Estimated by a model fitted to DFT

{"compound": "Pm-3m Cu3Au(111) on P-3m1 NiTe2(0001)", "method": "estimated r²SCAN+rVV10", "work of separation [J/m2]": 1.2}
{"compound": "Pm-3m LiTl(100) on R-3c Al2O3(0001)", "method": "estimated r²SCAN+rVV10", "remark": "this method failed a lab check: work of separation", "work of separation [J/m2]": 2}
{"compound": "film of Ca₂PI(0001) on Xe(100)", "method": "estimated r²SCAN+rVV10", "work of separation [J/m2]": 0.1}
{"compound": "Im-3m W(100) on Pm-3m TmTl(111)", "method": "estimated r²SCAN+rVV10", "work of separation [J/m2]": 3.2}
{"compound": "Al(001) on top of NiGe(111) (MnP type)", "method": "estimated r²SCAN+rVV10", "remark": "this method has passed no lab check, and failed one on pairs that react", "work of separation [J/m2]": 2.1}
{"compound": "Pnnm FeP2(101) on Pa-3 RuS2(100)", "method": "estimated r²SCAN+rVV10", "work of separation [J/m2]": 2.9}
{"compound": "film of HfH₂(101) on CoF₂(110)", "method": "estimated r²SCAN+rVV10", "remark": "this method failed a lab check: work of separation", "work of separation [J/m2]": 1.2}
{"compound": "R-3m RbSmO2(10-11) on Fd-3m Ge(111)", "method": "estimated r²SCAN+rVV10", "work of separation [J/m2]": 0.8}
{"compound": "film of Si(111) on AlP(110)", "method": "estimated r²SCAN+rVV10", "work of separation [J/m2]": 1.8}
{"compound": "film of ZrRh₃(100) on Mo₃Ge(100)", "method": "estimated r²SCAN+rVV10", "work of separation [J/m2]": 5.1}
{"compound": "P-62m TaN(10-10) on Fd-3m HfMo2(110)", "method": "estimated r²SCAN+rVV10", "work of separation [J/m2]": 4.8}
{"compound": "Immm Ti3B4(001) on Fm-3m PtIn2(111)", "method": "estimated r²SCAN+rVV10", "work of separation [J/m2]": 2.2}